Machine-learning estimates, not calculations

Pm-3m FeCo (110)/R-3m Cs2O (0001) | estimated r2SCAN+rVV10 (remark: this method failed a lab check: work of separation) | work of separation 0.6 J/m²